Surrogate-model predictions for known or invented materials (not simulated directly).

Cd (0001)/LaScO3 (100) by ML-r2SCAN+rVV10 (remark: this method failed a lab check) -> work of separation 0.7 J/m²
Ag (111)/LiAlO2 (100) by ML-r2SCAN+rVV10 (remark: this method failed a lab check) -> work of separation 0.5 J/m²
TiN (001)/LaAlO3 (11−20) by ML-r2SCAN+rVV10 (remark: this method failed a lab check) -> work of separation 1.1 J/m²
Zn (0001)/TiSi-ended Ti5Si3 (0001) by ML-r2SCAN+rVV10 (remark: this method failed a lab check) -> work of separation 2.3 J/m²
Ir (001)/TaN-ended Ta2N (10−11) by ML-r2SCAN+rVV10 (remark: this method failed a lab check) -> work of separation 4.4 J/m²
Au(001) on CaMoO4(112) (scheelite structure) by ML-r2SCAN+rVV10 (remark: this method failed a lab check) -> work of separation 0.5 J/m²
Pt (111)/Al-ended Nb2AlC (0001) by ML-r2SCAN+rVV10 (remark: this method failed a lab check) -> work of separation 5.0 J/m²
Ag (001)/Si-ended La2SiO5 (010) by ML-r2SCAN+rVV10 (remark: this method failed a lab check) -> work of separation 0.7 J/m²
Re(0001) on HfO2(001) (tetragonal zirconia structure) by ML-r2SCAN+rVV10 (remark: this method failed a lab check) -> work of separation 1.6 J/m²
CoAl(110) on Si-ended Mo3Si(110) (A15 structure) by ML-r2SCAN+rVV10 (remark: this method failed a lab check) -> work of separation 3.6 J/m²
Fe (110)/YB2 (10−11) by ML-r2SCAN+rVV10 (remark: this method failed a lab check) -> work of separation 3.4 J/m²
RuAl (110)/VB (101) by ML-r2SCAN+rVV10 (remark: this method failed a lab check) -> work of separation 4.5 J/m²
CuPd(110) on LaScO3(100) (orthorhombic perovskite structure) by ML-r2SCAN+rVV10 (remark: this method failed a lab check) -> work of separation 1.4 J/m²
Cr (110)/B-ended NbB2 (0001) by ML-r2SCAN+rVV10 (remark: this method failed a lab check) -> work of separation 5.0 J/m²
CuPd (110)/ReB2 (11−20) by ML-r2SCAN+rVV10 (remark: this method failed a lab check) -> work of separation 4.4 J/m²
Co (0001)/ReB2 (11−20) by ML-r2SCAN+rVV10 (remark: this method failed a lab check) -> work of separation 4.9 J/m²
Cu (111)/Hf-ended SrHfO3 (010) by ML-r2SCAN+rVV10 (remark: this method failed a lab check) -> work of separation 1.2 J/m²
Ga (010)/VSi2 (11−21) by ML-r2SCAN+rVV10 (remark: this method failed a lab check) -> work of separation 2.1 J/m²
Pt3Sn (111)/B-ended W2B (001) by ML-r2SCAN+rVV10 (remark: this method failed a lab check) -> work of separation 3.4 J/m²
Cr(110) on Ga-ended Ti2GaC(0001) (211 MAX structure) by ML-r2SCAN+rVV10 (remark: this method failed a lab check) -> work of separation 3.6 J/m²
Os (0001)/Mo-ended MoB2 (0001) by ML-r2SCAN+rVV10 (remark: this method failed a lab check) -> work of separation 6.0 J/m²
Au (111)/TiAl-ended Ti3AlN (111) by ML-r2SCAN+rVV10 (remark: this method failed a lab check) -> work of separation 4.0 J/m²
Cu3Au (111)/corundum-type Ga2O3 (0001) by ML-r2SCAN+rVV10 (remark: this method failed a lab check) -> work of separation 1.2 J/m²
CuZn (110)/MoSi-ended Mo5Si3 (110) by ML-r2SCAN+rVV10 (remark: this method failed a lab check) -> work of separation 3.4 J/m²
La (111)/MgF2 (101) by ML-r2SCAN+rVV10 (remark: this method failed a lab check) -> work of separation 0.8 J/m²
Ni(111) on Si-ended Mo3Si(110) (A15 structure) by ML-r2SCAN+rVV10 (remark: this method failed a lab check) -> work of separation 4.1 J/m²
Ca (111)/CoSi2 (111) by ML-r2SCAN+rVV10 (remark: this method failed a lab check) -> work of separation 2.8 J/m²
Ag (111)/RuO2 (100) by ML-r2SCAN+rVV10 (remark: this method failed a lab check) -> work of separation 1.2 J/m²
Re (0001)/Ti-ended Ti3AlC2 (0001) by ML-r2SCAN+rVV10 (remark: this method failed a lab check) -> work of separation 5.2 J/m²
In (101)/Pd2Si (0001) by ML-r2SCAN+rVV10 (remark: this method failed a lab check) -> work of separation 2.1 J/m²
Cu3Au (111)/B-ended TiB2 (0001) by ML-r2SCAN+rVV10 (remark: this method failed a lab check) -> work of separation 3.6 J/m²
CuZn (110)/Al2SiO5 (001) by ML-r2SCAN+rVV10 (remark: this method failed a lab check) -> work of separation 0.8 J/m²